Na3BiCl6 [P21/c, no. 14] was studied in ML-HSEsol, where its ρ equals 3.13 g/cm3. ScSb(100)/LaRh(010) was studied in ML-r2SCAN+rVV10, where its CPD equals 1.46 eV. Within ML-HSE06, NdBiO2Cl2 [P4mm, no. 99] (remark: 4f levels left out) is found to have an estimated smallest direct gap of 4.13 eV. Within ML-r2SCAN+rVV10, C14H18Pd2I4N2 [P-1, no. 2] is found to have an elastic modulus c44 of 6.4 GPa. Within ML-r2SCAN, AlPt6Zr [P4/mmm] is found to have a Poisson's coefficient ν of 0.326. Sr2MgBiSb [Cmc21, no. 36] was studied in ML-r2SCAN+rVV10 and r2SCAN, where its maximum e_31,f equals 0.76 C/m². Within ML-r2SCAN, Ba7Ir12C12 [R-3m, no. 166] is found to have a T_vis of a 10 nm film of 34.6 %. Within ML-r2SCAN, Mg4Zr2ScN4 [P63/mmc] is found to have an unscreened intraband plasma energy of 3.39 eV. Within ML-r2SCAN, cubic antiperovskite Li3OCl (T/K = 300) is found to have a heat capacity at constant volume (C_v) of 2.94 MJ/(m³ K). Within ML-r2SCAN, PtSi2O6 [P21/c, no. 14] is found to have a ρ of 5.56 g/cm3. Within ML-r2SCAN, Tm2Hf2C3 [C2/m, no. 12] is found to have an elastic modulus c13 of 73 GPa. Within ML-HSE06, S on F's site in BaPbF6 [R-3] (remark: further charges may be stable) is found to have a (0/-) thermodynamic transition level below the conduction band edge of 1.21 eV. Within ML-r2SCAN, La4AlRh3 [Cmmm, no. 65] is found to have an average acoustic velocity of 1.64 km/s. Within ML-r2SCAN, MgTiPd4Ga2 [P4/mmm, no. 123] is found to have an elastic modulus c66 of 7.5 GPa. K2Mg(HfO3)2 [R-3m, no. 166] was studied in ML-r2SCAN, where its elastic modulus c44 equals 24.7 GPa. Within ML-r2SCAN, RbRhO2 [Cmcm, no. 63] (T/K = 300) is found to have a lattice component of thermal conductivity (κ_l) of 9.8 W m-1 K-1. Within ML-r2SCAN, Fe5Pd2Pt3 [Aem2, no. 39] is found to have a bulk resistivity × electron mean free path of 12.4 ×10⁻¹⁶ Ω m². Within ML-r2SCAN, Mg2NiCoGe2 [Ibam, no. 72] is found to have a ħω_p,min of 3.20 eV. Pt3MgZr4O12 [Pm] was studied in ML-r2SCAN shifted to the HSE06 gap, where its ideal solar cell efficiency for a 0.5 μm thick absorber with direct absorption only equals 6.6 %. Within ML-r2SCAN, Dy2NiAgPb2 [P63/mmc, no. 194] is found to have a spectral width of the hyperbolic regime of 0.000 eV. Within ML-r2SCAN, Cs3AuSn4 [Pmmn, no. 59] is found to have an energy separation ΔE to the next valence band of 0.019 eV. Within ML-r2SCAN+U+rVV10, LiNi10Ag12Sb6O32 [C2/c] is found to have a highest magnetic moment on any atom of 1.69 Bohr magnetons. Within ML-r2SCAN+rVV10, Au2BiSb [Pmmn, no. 59] (remark: probably metallic, and in good metals electrons carry most of the heat) is found to have a minimum phonon thermal conductivity of 0.373 W m-1 K-1. Y2Cu3O6 [Pmm2, no. 25] was studied in ML-r2SCAN, where its separation between the lowest conduction band and the next one of the same spin equals 0.03 eV.